Estimates, from a fitted model

# ML-estimated volume per atom [Å³ per atom]; ML-estimated coefficient of thermal expansion [ppm/°C]; ML-estimated bulk modulus [GPa]; ML-estimated hardness [GPa]; ML-estimated highest zone-centre phonon frequency [cm⁻¹]
C3H6P4O3 (P-1) is 12.2 28.0 10.3 1.8 2975
Fe5Au2O8 is 11.5 7.8 172 6.5 688
K2SnH2I4O is 30 31.5 12.2 0.9 1482
Zn2H8Se3N2O12 is 10.7 23.4 30.9 2.0 2398
ZnS0.05Te0.95 is 28 8.2 52 1.3 245
K3CeAs2S8 is 28 24.3 20.1 1.3 465
Nd3SiPO9 is 12.9 9.2 134 7.7 1105
Ca3Mn2Si2 is 22 15.9 57 4.0 340
ZrH2SO5 is 11.6 14.7 48.4 3.7 2561
Cs4HgW3O is 33 22.5 26.5 2.0 386
V3CuAgO9 is 12.8 7.7 65 5.0 987
Cs2NbRbS4 is 35 30.4 16.7 1.0 445
NaTiVO5 is 12.7 11.9 78 4.8 956
K4Ga5Cu2Se9S10 is 26 18.4 23.5 1.8 409
K3Ag2Bi5S10 is 26 19.2 40.9 1.0 267
Te0.5Ti0.5O2 is 13.0 10.4 70 5.0 875